Estimated by a model fitted to DFT

crystal; space group; case; theory; remark; result
monoclinic zirconium oxide; -; complex of N at an interstitial site and C at the O position; ML-estimated HSE; shallow levels aren't counted; transition level above valence band (+1/-1) 3.54 eV
monoclinic hafnium dioxide; P2_1/c; complex of Li at an interstitial site and an O-site vacancy; ML-HSE; shallow levels aren't counted; transition level above valence band (0/-1) 5.16 eV
beta-carborundum; -; complex of S at the C position and Be at the Si position; ML-predicted HSE; shallow levels aren't counted; transition level above valence band (+1/0) 0.15 eV
HfZrO4; Pc; Cu on Zr's site next to Li on Zr's site, an ordered alloy; ML-estimated HSE; shallow levels aren't counted; transition level above valence band (-4/-5) 2.44 eV